At the ML-DFT (r2SCAN) level, SrLa3Ir8 (R3m) shows a bulk modulus B_0 of 182 GPa.

According to ML-r²SCAN+rVV10, In2O3–Ta2O5 glass (95 mol% In2O3, 5 mol% Ta2O5) (remark: a learned potential made the glass) has a mass density (ρ) of 7.00 g/cm3.

According to ML-r²SCAN with HSE06 band edges, interstitial S in BaSnSb2S6 (Cc) (Δμ at the growth limit of lowest defect ΔH_f) (remark: further charges may be stable) has an E_form (E_F at midgap) of 0.79 eV.

According to ML-r²SCAN+rVV10, Nb27Lu15Se9S49 glass (at.%) (remark: a learned potential made the glass) has a Young's modulus of 72 GPa.

According to ML-r²SCAN+rVV10, W(110)/ZrC(110) (remark: this method failed a lab check) has an interface separation energy of 4.89 J m-2.

At the ML-hybrid DFT (HSE06) level, HgB4S7 (Pmn21) shows an ion-clamped dielectric constant of 6.45.

According to ML-DFT (r2SCAN), RuGa (Pm-3m) has a r2SCAN plasma frequency of 7.76 eV.

According to ML-RPBE, a CaPd6In(20-23) slab (P-6m2) has an adsorption energy of atomic oxygen at the GGA-RPBE level of 0.76 eV.

According to ML-r²SCAN with HSE06's shift, SiO2–Y2O3 glass (84.4 mol% SiO2, 15.6 mol% Y2O3) (remark: a learned potential made the glass; this method failed a lab check) has an estimated optical gap E_opt from Tauc extrapolation of 6.58 eV.

According to ML-r²SCAN+rVV10, Si0.58Y0.42O0.44N0.9 glass (remark: a learned potential made the glass) has an E_form of -2.06 eV/atom.

According to ML-r²SCAN+rVV10, the ZrSe3(101)/ZnTe(100) interface (remark: this method failed a lab check) has a work of separation per unit area of 0.33 J m-2.

At the ML-r²SCAN+rVV10 level, Ga and Sr on each other's sites in SrGa4P4S (R3m) (charge: 0) shows a ΔE for site exchange of a nearby atom pair of 3.08 eV.

According to ML-hybrid DFT (HSE06), Cs2LiLuH6 (Fm-3m) has an estimated band gap of 3.86 eV.

According to ML-DFT (r2SCAN), a KTlHgSiTe4(001) slab (I222) has an E_vac − E_VBM of 4.80 eV.

According to ML-DFT (r2SCAN), ScSi/c-BN(001) has an interfacial energy of 2.42 J m-2.

According to ML-DFT (r2SCAN), Fe4Co4RhGa (Cm) has a rigidity modulus of 90 GPa.

According to ML-r²SCAN+U+rVV10, MgMnTl2SnPbCl12 (P-1) has a hole effective mass m_p* of 2.35 m₀.

At the ML-DFT (r2SCAN) level, Mg11Al8AgAu2 (P4/mmm) shows a formation energy of -0.13 eV/atom.

At the ML-DFT (PBEsol) level, Ba11Rh4Ag9 (Pmc21) shows a bulk modulus B_0 of 32.8 GPa.

According to ML-r²SCAN+rVV10 with HSE06 band edges, the NbS2/ML GaSe junction (remark: this method failed a lab check) has a Schottky barrier Φ_n of 2.46 eV.

According to ML-RPBE, the (0001) surface of MgTl4Ga2GeN8 (P3) has an adsorption energy of atomic hydrogen at the GGA-RPBE level of -1.16 eV.

At the ML-r²SCAN+rVV10 level, the Ag3PSe4(010)/SiO2(001) [P41212] interface (remark: this method failed a lab check) shows a work of separation per unit area of 0.95 J m-2.

At the ML-r²SCAN+rVV10 level, the Ta2B(001)/Cu3TaSe4(110) interface (remark: this method failed a lab check) shows a work of separation per unit area of 2.42 J m-2.

At the ML-DFT (r2SCAN) level, La2Y5Hf6N15 (Cm) shows a formation energy of -1.88 eV/atom.